Predictions of a model fitted to DFT for real and hypothetical materials

With ML-r2SCAN+rVV10, we obtain for PaN(100)/Ru(101̄0) (remark: this method failed a lab check) a work of interfacial separation of 4.25 J/m^2.

With ML-r2SCAN+rVV10, we obtain for BaZnO₂(011̄2)/CoF₂(110) (remark: this method failed a lab check) a work of interfacial separation of 1.50 J/m^2.

Calculations on TiAl(110)/InP(110) with ML-r2SCAN+rVV10 (remark: this method failed a lab check) yield a work of interfacial separation of 1.79 J/m^2.

Calculations on TiRe(111)/ZnO(112̄0), lattice match 3 with ML-r2SCAN+rVV10 (remark: this method failed a lab check) yield a work of interfacial separation of 2.76 J/m^2.

With ML-r2SCAN+rVV10, we obtain for Cu₃Au(110)/YF₃(010) (remark: this method failed a lab check) a work of interfacial separation of 0.55 J/m^2.

With ML-r2SCAN+rVV10, we obtain for SrSnO₃(001)/CaF₂(110) (remark: this method failed a lab check) a work of interfacial separation of 1.05 J/m^2.

With ML-r2SCAN+rVV10, we obtain for BaS(100)/ScAlO₃(100) (remark: this method failed a lab check) a work of interfacial separation of 0.74 J/m^2.

Calculations on Pm(0001)/AlGaN₂(010) [wurtzite (10-10)] with ML-r2SCAN+rVV10 (remark: this method failed a lab check) yield a work of interfacial separation of 2.87 J/m^2.

With ML-r2SCAN+rVV10, we obtain for hexagonal MoTe₂(0001)/GaAs(110), lattice match 2 (remark: this method failed a lab check) a work of interfacial separation of 0.27 J/m^2.

Calculations on CoAsS(100)/Nb₂B₃(010) with ML-r2SCAN+rVV10 (remark: this method failed a lab check) yield a work of interfacial separation of 3.43 J/m^2.

Calculations on Sn(100)/MgSe(100) with ML-r2SCAN+rVV10 (remark: this method failed a lab check) yield a work of interfacial separation of 0.41 J/m^2.

Calculations on LaGa₂(101̄1)/GaAs(100) with ML-r2SCAN+rVV10 (remark: this method failed a lab check) yield a work of interfacial separation of 1.81 J/m^2.

Calculations on AgGaSe₂(101)/BiPO₄(0001) with ML-r2SCAN+rVV10 (remark: this method failed a lab check) yield a work of interfacial separation of 0.71 J/m^2.

Calculations on Mg(0001)/Cu₂GeSe₃(010) with ML-r2SCAN+rVV10 (remark: this method failed a lab check) yield a work of interfacial separation of 1.23 J/m^2.

Calculations on CaAl₄O₇(110)/LiRhO₂(101̄4) with ML-r2SCAN+rVV10 (remark: this method failed a lab check) yield a work of interfacial separation of 2.09 J/m^2.

With ML-r2SCAN+rVV10, we obtain for AuSn₄(001)/K₂Pt(111) (remark: this method failed a lab check) a work of interfacial separation of 0.87 J/m^2.

With ML-r2SCAN+rVV10, we obtain for Pt₃Ge(101)/Zr₂InN(0001) (remark: this method failed a lab check) a work of interfacial separation of 5.20 J/m^2.

Calculations on NbIr(100)/SrSnO₃(010) with ML-r2SCAN+rVV10 (remark: this method failed a lab check) yield a work of interfacial separation of 3.50 J/m^2.

Calculations on VFeSb(110)/ferroelectric orthorhombic HfO₂(110) with ML-r2SCAN+rVV10 (remark: this method failed a lab check) yield a work of interfacial separation of 1.80 J/m^2.

With ML-r2SCAN+rVV10, we obtain for TiW(111) [bcc (111)]/Pt₂Te₃(0001) (remark: this method failed a lab check) a work of interfacial separation of 2.53 J/m^2.

Calculations on Pt₂Si(101)/Si₂CN₄(100) with ML-r2SCAN+rVV10 (remark: this method failed a lab check) yield a work of interfacial separation of 1.15 J/m^2.

Calculations on cubic GeTe(100)/rhombohedral Al₂O₃(0001), lattice match 2 with ML-r2SCAN+rVV10 (remark: this method failed a lab check) yield a work of interfacial separation of 0.66 J/m^2.

Calculations on Pd₇Se₄(100)/Ir(100), lattice match 3 with ML-r2SCAN+rVV10 (remark: this method failed a lab check) yield a work of interfacial separation of 3.35 J/m^2.

With ML-r2SCAN+rVV10, we obtain for Ba₃As₁₄(001)/Ba₂ZnO₃(001), lattice match 2 (remark: this method failed a lab check) a work of interfacial separation of 0.64 J/m^2.